LuFeSnIrPd2 [P4mm] by ML-r2SCAN meta-GGA => total density of states (TDOS) at EF 0.46 per eV per atom